Estimated by a model fitted to DFT

- Nb$_{3}$Te(111)/Bi$_{2}$Te$_{2}$Se(0001): estimated r2SCAN+rVV10 (remark: this method failed a lab check: work of separation) work of separation (WoS) 2 J/m2
- Fm-3m GeTe(110) on I4/mcm SrS2(112): estimated r2SCAN+rVV10 work of separation (WoS) 0.8 J/m2